Machine-learning estimates, not calculations

[ML-estimated r2SCAN+rVV10] YGe(010) covered by Zr9S2(101): work of separation = 2.79 J/m²
[ML-estimated r2SCAN+rVV10] β-NaFeO2-type LiGaO2(100)–Bi(0001) interface (remark: this method failed a lab check: a work of adhesion's change between two substrates): work of separation = 0.62 J/m²
[ML-estimated r2SCAN+rVV10] spinel-type ZnGa2O4(001)–Ni(001) interface (remark: this method failed a lab check: a work of adhesion's change between two substrates): work of separation = 1.73 J/m²
[ML-estimated r2SCAN+rVV10] P42/mnm RuO2(101) on Fm-3m Pt(111): work of separation = 2.03 J/m²